None of the values below was calculated or measured; each is a machine-learned estimate of what the named method would yield. Some random noise has been added.

Checked the estimated HSE06 hybrid DFT binding energy (positive if they attract) (between neutral defects) for the complex formed by antimony on the germanium site and arsenic on the silicon site in zincblende SiGe (F-43m, chemically ordered alloy) and got 0.4 eV.
Entry for Ag_i-Be_Si in elemental silicon: estimated HSE06 hybrid DFT binding energy (neutral defects, isolated defects minus complex) = 2.0 eV.
The short answer is that the estimated HSE06 hybrid DFT capture energy (drop in energy on adding one neutral interstitial to the neutral cluster) for the F_i defect trapped by a vacancy decorated with two As on adjacent substitutional sites in Si-I is about 2.66 eV.
According to estimated HSE06 hybrid DFT, the complex binding energy for neutral pair from neutral constituents (positive = bound) for a pair made of interstitial Ru and interstitial Pd in Si equals about 1.5 eV.
The value we adopt for the estimated HSE06 hybrid DFT Eb for neutral defects (energy cost of separating the pair) of the scandium–nitrogen complex (Sc_Si–N_i) in diamond cubic silicon (Fd-3m) is about 2.2 eV.
Estimated HSE06 hybrid DFT puts the binding energy (neutral defects, positive means attraction) for Sr on Si's site next to interstitial Mn in diamond cubic Si (Fd-3m) at 2.7 eV.
In this work, the E_b (isolated defects minus complex) for neutral pair from neutral constituents for the Zn–Fe complex (Znᵢ–Fe_Si) in zincblende SiGe (long-range-ordered alloy) at the estimated HSE06 hybrid DFT level is 1.9 eV.
For Bi on Ge's site next to Ca on Ge's site in diamond-cubic Ge (Fd-3m), the binding energy (positive if they attract) (between neutral defects) expected from estimated HSE06 hybrid DFT is 1.79 eV.
The short answer is that the estimated HSE06 hybrid DFT binding energy Eb (neutral defects, energy cost of separating the pair) for Co on Si's site next to interstitial vanadium in zinc-blende SiGe (F-43m, an ordered alloy) is 2.1 eV.
